Learned estimates of DFT results for known or invented materials

| compound | method | remark | DC dielectric constant |
|---|---|---|---|
| amorphous silicon boron oxynitride (B/(Si+B) = 0.42, N/(N+O) = 0.05) | ML-DFT (r2SCAN) | a learned potential made the glass | 3.72 |